Rough figures, taken from calculations and perturbed at random.

Entry for Li_i diffusion in Al1 As1 (q=+1): approximate r²SCAN migration barrier for 3D percolation = 0.79 eV.
Note that the approximate r2SCAN+rVV10 work of interfacial separation per unit area for an Ir (111) coating on shcherbinaite-structured V2O5 (001) (remark: this method failed a lab check: a work of adhesion's change between two substrates) is 0.67 J/m^2.
In this work, the impurity segregation energy (interface minus bulk Si0.5Ge0.5) for the Si0.5Ge0.5/Si(110) heterostructure with an interfacial Ge or Si atom replaced by Tl (1.19 × 10¹⁴ atoms per square centimeter) (remark: the alloy is an ordered stand-in) at the approximate HSE level is about 0.01 eV.
For the metastable transition level ε(2−/3−) measured down from the CBM for the Mg_Ti-Na_Sr associate in tetragonal SrTiO3 (remark: sensitive to the host's soft mode; the perfect host can distort, which the reference lacks), the approximate HSE value is 2.77 eV.
With approximate r²SCAN, the formation energy of a vacancy for Pt migration by the vacancy mechanism in Ni (Fm-3m, fcc, on Ni's site, paired with a vacancy of Ni) is about 1.27 eV.
Entry for the Ga_Zn-Sn_Zn associate in O1 Zn1: approximate r²SCAN transition level ε(3+/+) measured from the VBM = about 0.69 eV.
Approximate r2SCAN (Ansatz, on VASP's structure) puts the change in electron barrier height (ΔΦB,n) for the S-for-Si substitution in layer 1 of a-Ti0.50Si0.50/Si interface sample 13 (site 2, NN: 2 Ti + 3 Si) at about -0.22 eV.
According to approximate HSE, the transition level ε(−/2−) measured down from the CBM for Al on Si's site next to Mg on Si's site in 4H-SiC (P63mc) equals 2.6 eV.
Method: approximate r²SCAN; property: migration barrier for 3D percolation; structure: B_i diffusion in Si (q=-1); value: about 0.43 eV.
System: Sc substituting for Ga or In at the In0.5Ga0.5P/GaAs(001) interface (1.56 × 10¹⁴ atoms per square centimeter); functional: approximate r²SCAN; change in the band offsets of In0.5Ga0.5P relative to GaAs: 0.0 eV.
Note that the approximate r²SCAN formation energy of a vacancy for iridium-vacancy-assisted migration of iridium-site cobalt in Ir is about 1.5 eV.
The approximate r2SCAN+rVV10 with HSE06 band edges value of the VBO (film relative to the substrate) for a Ge (100)/NiO (100) heterostructure is about 1.6 eV.
